Surrogate-model predictions

| Crystal | Theory | Remark | Work of separation [J/m²] |
|---|---|---|---|
| cubic Ir(100)/rhombohedral MgB9N(01-15) | ML-predicted r2SCAN+rVV10 | this method failed a lab check: work of separation | 4.44 |
| Co2Si-type Ni2Si(100) covered by Os(0001) | ML-predicted r2SCAN+rVV10 | this method has passed no lab check, and failed one on pairs that react | 4.42 |